Estimated by a model fitted to DFT

compound  functional  remark  work of separation per unit area [J/m2]
CaCd2P2 (10-11) (P-3m1)/La2O2Se (01-11) (P-3m1)  surrogate r²SCAN+rVV10  -  1.2
Fm-3m PtIn2(111) on Fm-3m Na2Te(111)  surrogate r²SCAN+rVV10  this method failed a lab check: work of separation  0.5
Ta2C (01-11) (P-3m1)/ZnV2O6 (201) (C2/m)  surrogate r²SCAN+rVV10  this method failed a lab check: work of separation  2.6
Fm-3m Pt(110) on Fm-3m Tl2PtCl6(110)  surrogate r²SCAN+rVV10  this method failed a lab check: work of separation  1.1